{"formula": "Al19Co3Ge9Mn", "sg": "Imma", "xc": "ML-r2SCAN", "Poisson ratio (ν)": 0.243}